Estimated by a model fitted to DFT

- 4H-SiC (space group P63mc), migration of the N(Si)–V(Si) pair, charge state -1: surrogate r²SCAN migration barrier 6.31 eV
- θ-Al2O3 (space group C2/m), migration of the Se(O)–V(O) pair, charge state +2: estimated HSE06 migration barrier 3.23 eV